Neural-network predictions for real and hypothetical materials (not first-principles results)

Ge5F2Al in Pbam | ML-r²SCAN | cohesive energy with spin-orbit coupling 4.0 eV/atom
ScCo4Ga3 in P4/mmm | ML-r²SCAN | cohesive energy with spin-orbit coupling 4.2 eV/atom
Hf₅ZrZn₄ in No. 123 | ML-r²SCAN | cohesive energy with spin-orbit coupling 4.4 eV/atom
Ag₂Sn₂Mn₃ in No. 14 | ML-r2SCAN+rVV10 | cohesive energy with spin-orbit coupling 3.3 eV/atom